Crystal  Space group  Theory  Optical dielectric constant calculated with r2SCAN
Sr9Ni2Zn4O14  C2/m  ML-r2SCAN meta-GGA  4.3